Calculated results with some random noise added

With approximate HSE06, we obtain for Co atom at an interstitial site with charge +2 in monoclinic HfO2 (unpaired electrons: 1) (remark: If the spin changes on the way, to 3 unpaired electrons, the barrier in r2SCAN could be as low as 3.10 eV; If the spin changes on the way, to 3 unpaired electrons, the barrier in HSE06 could be as low as 2.89 eV) an activation energy for migration (along [1 0 1]) of 3.42 eV.

Calculations on Mg on B's site next to Si on B's site in BN in F-43m with approximate HSE06 (remark: at or just beyond a band edge in HSE06) yield a ε(0/-2) above the valence band maximum of 5.85 eV.

Calculations on Si interstitial carrying total charge 0 in BAs (zinc-blende) with approximate r2SCAN yield a rate-limiting migration barrier (in all three dimensions) of 2.21 eV.

Calculations on a nearest-neighbor pair of a S vacancy and a S vacancy in zinc-blende ZnS with approximate HSE06 yield a 0/-2 charge-state transition energy above the VBM of 2.59 eV.